Compound  Space group  Method  Mean imaginary part of the interband dielectric function from 800 to 2500 nm
La2YC2  P-3m1  ML-r2SCAN meta-GGA  9.9